Values estimated by a neural network for materials that may not exist (not calculations):

| Formula | Functional | Remark | Density [g/cm³] |
|---|---|---|---|
| amorphous Fe79Co8N8P5 | ML-r²SCAN | a learned potential made the glass | 7.44 |